PrBi2O4Br in P4/mmm, no. 123 (at a temperature of 300 K) was studied in ML-r²SCAN, where its volumetric specific heat at constant volume equals 1.9 MJ/(m³ K). Within ML-r²SCAN, HgNbF7 in P21/m is found to have a linear birefringence of 0.06.